ML-r2SCAN+rVV10 gives Hf0.48Si0.4Mg0.12O1.88 glass (remark: a learned potential made the glass) a density of 5.91 g/cm³.
ML-r²SCAN predicts that amorphous Zr58P31Y6Si5 (remark: a learned potential made the glass) has a density of 5.76 g/cm³.
ML-r2SCAN+rVV10 predicts that Nb0.54Al0.46O2.04 glass (remark: a learned potential made the glass) has a density of 4.02 g/cm³.
ML-r2SCAN+rVV10 gives amorphous Sb52As8Se30S10 (remark: a learned potential made the glass) a density of 5.35 g/cm³.